Calculated results with some random noise added

- bulk hexagonal BN, Al on B's site next to a vacancy of B: approximate HSE06 (remark: Al_B–v_B(-2) has rearranged away from the named sites) E(-1/-2) − E_VBM 3.67 eV
- zinc-blende InP, complex of magnesium in place of one indium atom and phosphorus substituting for indium: approximate HSE06 thermodynamic 0/-1 level above the valence band 1.44 eV